Formula & Space group & System & Method & Remark & Result \\
\hline
(10-17) rhombohedral BaMg₂Au₄Al surface & R-3m & - & ML-r2SCAN & - & electron work function 3.37 eV \\
double perovskite Sr₂ZnMoO₆ & I4/m & interstitial H atom (Hᵢ) & ML-r2SCAN with HSE06 band edges & further charges may be stable & ε(+/0) − E_v 3.11 eV \\